Machine-learning estimates, not calculations

| Crystal | Space group | Case | Method | Remark | Result |
|---|---|---|---|---|---|
| monoclinic HfO2 | P21/c | Si on O's site next to interstitial Be | ML-DFT-HSE06 | shallow levels aren't counted | (2-/0) level relative to the valence band maximum 5.04 eV |
| 4H-SiC | No. 186 | pair made of a Co interstitial defect and a Si vacancy (Co_i–V_Si) | estimated DFT-HSE06 | shallow levels aren't counted | (0/+) level relative to the valence band maximum 0.9 eV |